Learned estimates of DFT results for materials that may not exist (not first-principles results):

1. strontium niobium oxide (Sr5Nb4O15) (space group P-3c1, no. 165): ML-r2SCANh static dielectric constant κ 57.4
2. nickel tantalum vanadium oxide (NiTaVO6) (space group P4_2nm, no. 102): ML-r2SCAN, with HSE06's ε∞ static dielectric constant κ 72
3. ScBr3 (space group C2/m): ML-r2SCAN and r2SCAN+rVV10 static dielectric constant κ 7.1
4. CsK3As12O32 (space group C2/c): ML-r²SCAN static dielectric constant κ 8.8
5. KNaGe2O3 (space group R32): ML-r²SCAN static dielectric constant κ 8.7
6. Rb5CuO2S (space group P4/mmm): ML-r²SCAN static dielectric constant κ 9.0
7. lanthanum scandium nitride (La5ScN6) (space group C2/m, no. 12): ML-r²SCAN static dielectric constant κ 195
8. Al2 Ga2 Ge1 Sb2 Te1 (space group P-42_1m, no. 113): ML-r2SCAN and r2SCAN+rVV10 static dielectric constant κ 13.6
9. silver barium thallium sulfide (AgBa2TlS4) (space group I-42m, no. 121): ML-HSEsol static dielectric constant κ 15.2
10. Li2 O5 P1 (space group P-1, no. 2): ML-r2SCAN and r2SCAN+rVV10 static dielectric constant κ 5.86
11. Ca13 Hf1 S15 Sn3 Te6 Y2 (space group R3, no. 146): ML-r²SCAN static dielectric constant κ 26.4
12. Cr2 Nd2 O17 P2 V2 (space group Fd-3m, no. 227): ML-r2SCAN+U and HSE06 static dielectric constant κ 19.6
13. Ba4 Bi2 Nb1 O12 Y1 (space group P2/m, no. 10): ML-r2SCAN, with HSE06's ε∞ static dielectric constant κ 44.2
14. O4 P2 W1 (space group Fd-3m, no. 227): ML-r2SCAN+U, with HSE06's ε∞ static dielectric constant κ 8.8
15. strontium zinc oxide (Sr4ZnO5) (space group I4, no. 79): ML-r2SCANh static dielectric constant κ 28.1
16. neodymium oxide bromide (NdOBr) (space group P4/nmm, no. 129): ML-r²SCAN static dielectric constant κ 12.3